Learned estimates of DFT results (not calculations)

Mn2TiSnO6 (R3), at 300 K / ML-r2SCAN+U / lattice thermal conductivity at a crystallite size of 100 nm: 4.18 W m-1 K-1
ZnSr<sub>2</sub>Se<sub>4</sub> (I-42d, #122), calculated at 300 K / ML-r2SCAN+rVV10 / lattice thermal conductivity at a crystallite size of 100 nm: 0.71 W m-1 K-1
Li2Fe(SeO4)2 (P21/c), at 300 K / ML-r2SCAN+U / lattice thermal conductivity at a crystallite size of 100 nm: 1.80 W m-1 K-1
LuWO4Br (P21), at 300 K / ML-DFT-r2SCAN / lattice thermal conductivity at a crystallite size of 100 nm: 1.14 W m-1 K-1